Estimated by a model fitted to DFT

estimated r2SCAN+rVV10 gives MoSi2(101)/Na2S(110) (remark: this method failed a lab check: work of separation) a work per unit area to separate the interface into two free surfaces of 0.8 J/m^2.

estimated r2SCAN+rVV10 gives CuGaTe2(110)/cubic ZnS(110) a work per unit area to separate the interface into two free surfaces of 0.2 J/m^2.

estimated r2SCAN+rVV10 gives R-3c IrF3(10-14) on Amm2 KNbO3(010) a work per unit area to separate the interface into two free surfaces of 2.3 J/m^2.

estimated r2SCAN+rVV10 predicts that Ge2ON2(100)/LaCrO3(100) has a work per unit area to separate the interface into two free surfaces of 3.2 J/m^2.